Surrogate-model predictions

{"formula": "antiferrodistortive SrTiO3", "case": "substitutional Cl on the O site directly beside the Ni interstitial", "xc": "ML-predicted HSE06", "binding energy in the neutral charge state [eV]": -0.01}
{"formula": "4H-SiC", "case": "nearest-neighbour configuration of the Ga_Si substitutional defect and substitutional Pt on the C site", "xc": "ML-predicted HSE06", "binding energy (positive if they attract) (Fermi level at the valence band's top) [eV]": 2.27}
{"formula": "diamond cubic Si", "sg": "Fd-3m", "case": "first-neighbour pair formed by substitutional Ag on the Si site and N on the Si sublattice", "xc": "surrogate HSE06", "binding energy in the neutral charge state [eV]": 1.88}
{"formula": "zircon-type HfSiO4", "case": "Be on Si's site next to Sb on Hf's site", "xc": "estimated HSE06", "binding energy evaluated at the conduction band's bottom [eV]": -1.07}
{"formula": "cubic diamond (C)", "case": "Al on C's site next to Bi on C's site", "xc": "estimated HSE06", "neutral-state association energy [eV]": 3.76}
{"formula": "bixbyite Sc2O3", "case": "one F atom in place of a host O atom immediately neighbouring substitutional C on the O site", "xc": "surrogate HSE06", "binding energy for all-neutral constituents [eV]": 2.46}
{"formula": "rutile SnO2", "case": "Mn at a site normally held by Sn in the first coordination shell of an interstitial Co atom", "xc": "ML-estimated HSE06", "neutral binding energy [eV]": 1.46}
{"formula": "bixbyite In2O3", "case": "complex of the Be_In substitutional defect and the N_O substitutional defect at nearest-neighbour separation", "xc": "ML-predicted HSE06", "binding energy (positive if they attract) (between neutral defects) [eV]": 1.45}
{"formula": "2H-MoS2", "case": "Ba_Mo substitution paired with germanium replacing a molybdenum atom", "xc": "surrogate HSE06", "stabilization energy of the pair in Ba_Mo(0) + Ge_Mo(-1) → Ba_Mo–Ge_Mo(-1) [eV]": 1.04}
{"formula": "rutile GeO2", "case": "Be interstitial beside substitutional S on the O sublattice", "xc": "ML-HSE06", "equilibrium binding energy at the valence band's top [eV]": -1.83}
{"formula": "monoclinic HfO2", "case": "nearest-neighbor pair of a C_i interstitial and Se on the O site", "xc": "ML-HSE06", "energy gain upon Se_O(0) + C_i(-2) → Se_O–C_i(-2) [eV]": 0.62}
{"formula": "hexagonal La2O3", "case": "one C atom in place of a host La atom immediately neighbouring the N_i defect", "xc": "ML-HSE06", "binding energy, neutral complex from neutral partners [eV]": 3.65}
{"formula": "zinc-blende CdTe", "sg": "F-43m", "case": "Na_Cd-S_Te complex", "xc": "estimated HSE06", "binding energy (positive if they attract) (Fermi level at the valence band's top) [eV]": 0.39}
{"formula": "cubic CeO2", "case": "nearest-neighbour pair of substitutional Be on the Ce site and C on the Ce sublattice", "xc": "ML-HSE06", "binding energy for all-neutral constituents [eV]": 1.28}
{"formula": "monoclinic ZrO2", "sg": "P21/c", "case": "C on O's site next to In on Zr's site", "xc": "ML-estimated HSE06", "complex binding energy for total charge 0 [eV]": 0.71}
{"formula": "wurtzite ZnO", "case": "C on the O sublattice directly beside a single Al atom replacing Zn", "xc": "ML-predicted HSE06", "binding energy for E_F pinned at the valence band's top [eV]": -1.78}
{"formula": "diamond-cubic Ge", "case": "Te_Ge-O_i complex", "xc": "ML-estimated HSE06", "Fermi-level-dependent binding energy at mid-gap [eV]": 0.11}
{"formula": "CuAu-I ordered InGaAs2", "sg": "P-4m2", "case": "Cu on In's site next to a vacancy of Ga, an ordered alloy", "xc": "surrogate HSE06", "binding energy evaluated at the conduction band's bottom [eV]": -0.46}
{"formula": "β-Ga2O3", "case": "nearest-neighbor pair of interstitial cobalt and tungsten substituting for gallium", "xc": "ML-predicted HSE06", "complex binding energy with E_F at mid-gap [eV]": -1.14}
{"formula": "β-Si3N4", "case": "nitrogen at a silicon site beside silver on the silicon site", "xc": "surrogate HSE06", "reaction energy gain for Ag_Si(0) + N_Si(+1) → Ag_Si–N_Si(+1) [eV]": 1.75}
{"formula": "c-BAs", "case": "interstitial H paired with an extra, interstitial Mn atom", "xc": "ML-predicted HSE06", "complex binding energy with E_F at the conduction band's bottom [eV]": 1.04}
{"formula": "wurtzite GaN", "sg": "P63mc", "case": "complex of Al substituting for Ga and Br at a N site", "xc": "ML-estimated HSE06", "neutral complex dissociation energy [eV]": 0.13}
{"formula": "zinc-blende GaSb", "case": "one Nb atom in place of a host Ga atom and the Cr interstitial on neighbouring sites", "xc": "ML-HSE06", "binding energy (positive if they attract) (Nb_Ga(0) + Cr_i(+1) → Nb_Ga–Cr_i(+1)) [eV]": 0.31}
{"formula": "zinc-blende GaP", "sg": "F-43m", "case": "interstitial F beside a vacant Ga site", "xc": "ML-predicted HSE06", "charge-neutral pair binding energy [eV]": 2.03}